an ML model of a learned potential predicts that (Al₂O₃)₀.₄₆₉(SiO₂)₀.₄₃₈(La₂O₃)₀.₀₉₄ glass has a density of 3.2 g/cm^3.
an ML model of a learned potential gives amorphous Al48Y27Si25 oxide a density of 3.4 g/cm^3.
an ML model of a learned potential predicts that As₂₅Sb₂₄S₅₁ glass has a density of 3.8 g/cm^3.
an ML model of a learned potential gives amorphous Ge13Te87 a density of 5.5 g/cm^3.
an ML model of a learned potential gives amorphous Si68La26Al6 oxynitride with 31% N a density of 3.8 g/cm^3.
an ML model of a learned potential predicts that Si₀.₇₅Sc₀.₂₅O₁.₅₀₇N₀.₂₄₅ glass has a density of 2.7 g/cm^3.
an ML model of a learned potential predicts that (SiO₂)₀.₈₄(MgO)₀.₁₆ glass has a density of 2.3 g/cm^3.
an ML model of a learned potential gives Si₅₆Te₄₄ glass a density of 4.0 g/cm^3.